compound	space group	case	theory	remark	VBM depth below vacuum [eV]
orthorhombic MoMg2O4 (001) surface	Pbca	from the bulk band edges	ML-r2SCAN+U	-	4.42
rhombohedral ZrMg2PbO6 (10-11) surface	R-3	from the bulk band edges	ML-r2SCAN+U	-	6.65
Na3UPu2S6	C2/m	(111) surface, from the bulk band edges	ML-r2SCAN+rVV10	-	3.23
rhombohedral Zn2SeS (10-17) surface	R-3m	from the bulk band edges	ML-DFT-HSE06	-	6.03
orthorhombic NiTb2BaO5 (010) surface	Immm	from the bulk band edges	ML-DFT-HSE06	4f levels left out	6.20
rhombohedral DyLiTe2 (10-17) surface	R-3m	from the bulk band edges	ML-r2SCAN+rVV10	4f levels left out	4.89
monoclinic Ag3InSr5Se3F10 (20-1) surface	C2/m	from the bulk band edges	ML-DFT-HSE06	-	5.20
Ti2O(PO4)2	P-1	(01-1) surface, from the bulk band edges	ML-DFT-HSE06	-	10.03
monoclinic AlGaZn4As2Se4 (26-1) surface	C2	from the bulk band edges	ML-DFT-HSE06	-	5.94
AlVO4	C2/m	(010) surface, from the bulk band edges	ML-DFT-r2SCAN	-	7.51
BaZn3ScCrO7	P63mc	(11-22) surface, from the bulk band edges	ML-DFT-r2SCAN	-	4.85
Rb2NbI5Br	I4mm	(110) surface, from the bulk band edges	ML-r2SCAN+rVV10	-	5.18